Approximate values from a learned model for real and hypothetical materials.

With ML-DFT (r2SCAN), we obtain for TiPPd5Pt7Se (P31m) an elastic stiffness constant C13 of 147 GPa. With ML-DFT (r2SCAN), we obtain for SrIn₂Cu₂ (#139) an elastic stiffness constant C13 of 50 GPa. Calculations on EuSn21W4O52 (P-62c) with ML-DFT (r2SCAN) yield an elastic stiffness constant C13 of 131 GPa. With ML-DFT (r2SCAN), we obtain for Li₉Ti₃Co₁₇Pt₂₄Au₃ (#156) an elastic stiffness constant C13 of 111 GPa. Calculations on Sc₆InAl₅ (#65) with ML-DFT (r2SCAN) yield an elastic stiffness constant C13 of 71 GPa. With ML-DFT (r2SCAN), we obtain for La3Sr3Zn2 (P2/c) an elastic stiffness constant C13 of 13 GPa. Calculations on Y3Sc9Zn3C5 (P1) with ML-DFT (r2SCAN) yield an elastic stiffness constant C13 of 46 GPa. With ML-DFT (r2SCAN), we obtain for Zr₂V₃N₄ (#12) an elastic stiffness constant C13 of 141 GPa. Calculations on Li₂CoSe₆ (#14) with ML-r2SCAN+U yield an elastic stiffness constant C13 of 22 GPa. With ML-DFT (r2SCAN), we obtain for Mg₁₇TiCo₈Cu₂ (#123) an elastic stiffness constant C13 of 43 GPa. Calculations on VW₅Mo₄ (#123) with ML-DFT (r2SCAN) yield an elastic stiffness constant C13 of 184 GPa. With ML-DFT (r2SCAN), we obtain for RbMn(SeO₄)₂ (#2) an elastic stiffness constant C13 of 15 GPa.